These calculated values have been blurred a little, so none is exact

1. diamond cubic elemental silicon [Fd-3m, no. 227], O–P complex (O(i)–P(Si)): approximate DFT-HSE06 binding energy of the complex (positive if bound) for neutral pair from neutral constituents 0.19 eV
2. fcc gold, diffusion of Au-site vanadium via Au vacancies: approximate DFT-r2SCAN 3D migration barrier 0.13 eV
3. theta-aluminium oxide [C2/m, no. 12], vacancy–F complex (Vac(Al)–F(O)): approximate DFT-HSE06 binding energy of the complex (positive if bound) for (F(O)–Vac(Al))¹⁻ formed from F(O)¹⁺ + Vac(Al)²⁻ 2.64 eV
4. Rh [Fm-3m], Nb migration by the vacancy mechanism, fcc, on Rh's site, paired with a vacancy of Rh: approximate DFT-r2SCAN 3D migration barrier 1.35 eV
5. monoclinic hafnium dioxide [P2_1/c, no. 14], Li–N complex (Li(i)–N(O)): approximate DFT-HSE06 binding energy of the complex (positive if bound) for (N(O)–Li(i))³⁺ formed from N(O)²⁺ + Li(i)¹⁺ -0.6 eV
6. wurtzite GaN [P63mc], As on N's site next to Mn on Ga's site: approximate DFT-HSE06 binding energy of the complex (positive if bound) for (As(N)–Mn(Ga))²⁺ formed from As(N)⁰ + Mn(Ga)²⁺ 0.87 eV
7. zincite (zinc(II) oxide), N–Mg complex (N(O)–Mg(Zn)): approximate DFT-HSE06 binding energy of the complex (positive if bound) for (Mg(Zn)–N(O))¹⁻ formed from Mg(Zn)⁰ + N(O)¹⁻ -0.55 eV
8. 4H-carborundum [P6_3mc, no. 186], H–P complex (H(i)–P(C)): approximate DFT-HSE06 (2+/0) charge transition level above the VBM 1.48 eV
9. low quartz (silicon dioxide), O–Hf complex (O(i)–Hf(Si)): approximate DFT-HSE06 (1-/2-) charge transition level above the VBM 5.12 eV
10. monoclinic ZrO2 [P21/c], Ge on Zr's site next to Nb on Zr's site: approximate DFT-HSE06 (1+/1-) charge transition level above the VBM 3.7 eV
11. zircon-type hafnium orthosilicate, oxygen divacancy (Vac(O)–Vac(O)): approximate DFT-HSE06 (2-/3-) charge transition level above the VBM 6.43 eV
12. wurtzite aluminium nitride, Zn–Zn complex (Zn(Al)–Zn(Al)): approximate DFT-HSE06 binding energy of the complex (positive if bound) for (Zn(Al)–Zn(Al))¹⁻ formed from Zn(Al)¹⁻ + Zn(Al)⁰ 0.37 eV